Rough figures, taken from calculations and perturbed at random

| crystal | space group | system | method | remark | result |
|---|---|---|---|---|---|
| wurtzite AlN | - | Si substituting for Al paired with a Zn_Al substitution | approximate HSE06 | - | energy of the +1/0 transition above the valence band top 0.13 eV |
| Si2N2O | Cmc21 | C on N's site next to C on N's site | approximate HSE06 | - | transition level above valence band (-1/-2) 3.39 eV |
| β-Ga2O3 | - | nearest-neighbor pair of a vacant gallium site and beryllium replacing a gallium atom | approximate HSE06 | Be_Ga–v_Ga(-4) may not be converged; Be_Ga–v_Ga can rearrange into a lower defect | ε(-3/-4) above the valence band maximum 3.01 eV |
| polar orthorhombic HfO2 | - | Si on the Hf sublattice immediately neighbouring F occupying one O site | approximate HSE06 | some electrons of F_O–Si_Hf(-2) may be the host's own; some electrons of F_O–Si_Hf(-3) may be the host's own | E(-2/-3) − E_VBM 5.4 eV |
| theta-Al2O3 | - | Mg at a site normally held by Al as a nearest neighbour of Hf on the Al sublattice | approximate HSE06 | - | transition level for +1/0 relative to the VBM 0.43 eV |
| HfZrO4 | Pc | oxygen vacancy beside scandium on the hafnium site, an ordered alloy | approximate HSE06 | - | thermodynamic +2/+1 level above the valence band 0.6 eV |
| h-BN | - | N on the B site paired with O at a N site | approximate HSE06 | - | position of the +1/0 level above the VBM 2.13 eV |
| bixbyite In2O3 | Ia-3 | N on O's site next to Zn on In's site | approximate HSE06 | - | position of the +1/-1 level above the VBM 1.99 eV |